{"compound": "CuIn2AsS4", "space_group": "I-42m", "method": "ML-r²SCAN", "bulk modulus [GPa]": 54}